Predictions of a model fitted to DFT for known or invented materials (not first-principles results)

ML-r2SCAN with HSE06 band edges run on NaCaSiO3(OH) (space group No. 4), Mn at the Ca position, at the chemical potential limit most favorable to the defect (remark: further charges may be stable) finished: formation energy with the Fermi level at midgap = 1.03 eV
ML-r2SCAN with HSE06 band edges run on TbEu2Tm3S8 (space group No. 122), Tb-site vacancy, at the chemical potential limit most favorable to the defect (remark: further charges may be stable) finished: formation energy with the Fermi level at midgap = 0.68 eV
ML-r2SCAN with HSE06 band edges run on Sr4AlNbO8 (space group P21/c), interstitial Ne, in the growth that favours it most (remark: further charges may be stable) finished: formation energy with the Fermi level at midgap = 1.53 eV
ML-r2SCAN+rVV10 with HSE06 band edges run on ZrS3 (space group Cmcm), Cl on S's site, in the growth that favours it most (remark: further charges may be stable) finished: formation energy with the Fermi level at midgap = 0.54 eV
an ML model of the study of a defect (r2SCAN, against HSE06's band edges) run on DyMgAsO (space group No. 166), Cu interstitial defect (remark: further charges may be stable) finished: defect formation enthalpy at mid-gap EF under the growth conditions most favourable to the defect = 1.50 eV
ML-r2SCAN+rVV10 with HSE06 band edges run on Cu2CdGeTe3S (space group Cm), interstitial H, in the growth that favours it most (remark: further charges may be stable) finished: formation energy with the Fermi level at midgap = 1.66 eV
ML-r2SCAN+rVV10 with HSE06 band edges run on BaYCuTe3 (space group No. 63), As at the Te position, at the chemical potential limit most favorable to the defect (remark: further charges may be stable) finished: formation energy with the Fermi level at midgap = 0.71 eV
an ML model of the study of a defect (r2SCAN, against HSE06's band edges) run on DyZrSbO6 (space group No. 149), Al at the Zr position (remark: further charges may be stable) finished: defect formation enthalpy at mid-gap EF under the growth conditions most favourable to the defect = 0.71 eV
ML-r2SCAN with HSE06 band edges run on Ba3ZnNb2O9 (space group No. 164), W at the Nb position, at the chemical potential limit most favorable to the defect (remark: further charges may be stable) finished: formation energy with the Fermi level at midgap = -1.51 eV
ML-r2SCAN with HSE06 band edges run on BaHfF6 (space group No. 67), O at the F position, at the chemical potential limit most favorable to the defect (remark: further charges may be stable) finished: formation energy with the Fermi level at midgap = 1.26 eV
ML-r2SCAN with HSE06 band edges run on Bi25GaO39 (space group P1), Cl on O's site, in the growth that favours it most (remark: further charges may be stable) finished: formation energy with the Fermi level at midgap = 1.01 eV
ML-r2SCAN with HSE06 band edges run on YPO4 (space group No. 141), P-on-Y antisite, at the chemical potential limit most favorable to the defect (remark: further charges may be stable) finished: formation energy with the Fermi level at midgap = 3.25 eV
ML-r2SCAN with HSE06 band edges run on BaBiO3 (space group No. 12), N at the O position, at the chemical potential limit most favorable to the defect (remark: further charges may be stable) finished: formation energy with the Fermi level at midgap = 4.08 eV
an ML model of the study of a defect (r2SCAN+rVV10, against HSE06's band edges) run on Au2(SeO3)2(SeO4) (space group No. 36), N at the Se position (remark: further charges may be stable) finished: defect formation enthalpy at mid-gap EF under the growth conditions most favourable to the defect = 3.18 eV
ML-r2SCAN+rVV10 with HSE06 band edges run on Ca6Sb2AsP (space group P21/c), Hf on Ca's site, in the growth that favours it most (remark: further charges may be stable) finished: formation energy with the Fermi level at midgap = 1.68 eV
ML-r2SCAN with HSE06 band edges run on CdCO3 (space group No. 62), Li at the Cd position, at the chemical potential limit most favorable to the defect (remark: further charges may be stable) finished: formation energy with the Fermi level at midgap = 0.28 eV
an ML model of the study of a defect (r2SCAN, against HSE06's band edges, with one trapped carrier's self-interaction removed) run on BaAs (space group No. 189), Si at the As position (remark: further charges may be stable) finished: defect formation enthalpy at mid-gap EF under the growth conditions most favourable to the defect = 2.23 eV
ML-r2SCAN with HSE06 band edges run on CaHf4O9 (space group No. 82), Cl at the O position, at the chemical potential limit most favorable to the defect (remark: further charges may be stable) finished: formation energy with the Fermi level at midgap = 1.02 eV
ML-r2SCAN+rVV10 with HSE06 band edges run on Au2S3 (space group No. 43), F at the S position, at the chemical potential limit most favorable to the defect (remark: further charges may be stable) finished: formation energy with the Fermi level at midgap = 1.39 eV
ML-r2SCAN with HSE06 band edges run on ZrNiSn (space group No. 216), C at the Sn position, at the chemical potential limit most favorable to the defect (remark: further charges may be stable) finished: formation energy with the Fermi level at midgap = 4.79 eV
ML-r2SCAN with HSE06 band edges run on GaAl3As4 (space group P-43m), Ga on Al's site, in the growth that favours it most (remark: further charges may be stable) finished: formation energy with the Fermi level at midgap = -0.04 eV
ML-r2SCAN with HSE06 band edges run on Ca2HfO4 (space group No. 61), Ca self-interstitial, at the chemical potential limit most favorable to the defect (remark: further charges may be stable) finished: formation energy with the Fermi level at midgap = 0.73 eV
ML-r2SCAN with HSE06 band edges run on HfNb2O7 (space group No. 15), Nb self-interstitial, at the chemical potential limit most favorable to the defect (remark: further charges may be stable) finished: formation energy with the Fermi level at midgap = -2.18 eV
ML-r2SCAN with HSE06 band edges run on Ca5Si2N6 (space group No. 12), Cu interstitial defect, at the chemical potential limit most favorable to the defect (remark: further charges may be stable) finished: formation energy with the Fermi level at midgap = 2.22 eV
ML-r2SCAN with HSE06 band edges run on K10H12Pd3Pb9 (space group P-1), Pb vacancy, in the growth that favours it most (remark: further charges may be stable) finished: formation energy with the Fermi level at midgap = 1.01 eV
an ML model of the study of a defect (r2SCAN, against HSE06's band edges) run on BaCd3Zr4O12 (space group P4/mmm), interstitial O (remark: further charges may be stable) finished: defect formation enthalpy at mid-gap EF under the growth conditions most favourable to the defect = 1.82 eV
ML-r2SCAN+rVV10 with HSE06 band edges run on Ba2YInS5 (space group No. 36), In-on-S antisite, at the chemical potential limit most favorable to the defect (remark: further charges may be stable) finished: formation energy with the Fermi level at midgap = 2.27 eV
ML-r2SCAN with HSE06 band edges run on GaRhV2O8 (space group No. 12), O-site vacancy, at the chemical potential limit most favorable to the defect (remark: further charges may be stable) finished: formation energy with the Fermi level at midgap = 2.53 eV
ML-r2SCAN with HSE06 band edges run on BaY2O4 (space group No. 227), Fr at the Ba position, at the chemical potential limit most favorable to the defect (remark: further charges may be stable) finished: formation energy with the Fermi level at midgap = 0.36 eV
ML-r2SCAN with HSE06 band edges run on CaZr2TeO8 (space group No. 65), N at the O position, at the chemical potential limit most favorable to the defect (remark: further charges may be stable) finished: formation energy with the Fermi level at midgap = 4.41 eV
ML-r2SCAN+rVV10 with HSE06 band edges run on Cs2LiRhH6 (space group No. 164), Li-site vacancy, at the chemical potential limit most favorable to the defect (remark: further charges may be stable) finished: formation energy with the Fermi level at midgap = 1.32 eV
ML-r2SCAN with HSE06 band edges run on CuScO2 (space group No. 194), F at the O position, at the chemical potential limit most favorable to the defect (remark: further charges may be stable) finished: formation energy with the Fermi level at midgap = 2.18 eV